Estimated by a model fitted to DFT

Calculations on a defect pair of a Fe substitutional and interstitial vanadium in diamond-cubic germanium with ML-estimated HSE06 yield a pair binding energy for neutral defects (> 0 is attractive) of 0.62 eV. Calculations on the Ge–Zn complex (Ge_Ga–Zn_Ga) in β-gallium(III) oxide in C2/m with ML-HSE06 yield a pair binding energy for (Ge_Ga-Zn_Ga)[+] formed from Ge_Ga[+] + Zn_Ga[0] (> 0 is attractive) of 0.15 eV. Calculations on the Cl–O complex (Cl_O–O_i) in α-aluminum oxide with estimated HSE06 yield a pair binding energy for neutral defects (> 0 is attractive) of 4.41 eV. With estimated HSE06, we obtain for the La–F complex (La_Hf–F_i) in monoclinic hafnia a pair binding energy for (La_Hf-F_i)[0] formed from La_Hf[0] + F_i[0] (> 0 is attractive) of 1.79 eV. With surrogate HSE06, we obtain for the Nb–S complex (Nb_C–S_C) in 4H-silicon carbide a pair binding energy for (Nb_C-S_C)[0] formed from Nb_C[0] + S_C[0] (> 0 is attractive) of 0.75 eV. Calculations on Cd on Ga's site next to Y on Ga's site in wurtzite GaN in P63mc with ML-HSE06 yield a pair binding energy for neutral defects (> 0 is attractive) of 0.04 eV. With estimated HSE06, we obtain for the H–Na complex (H_i–Na_i) in alpha-quartz silica a pair binding energy for neutral defects (> 0 is attractive) of 4.47 eV.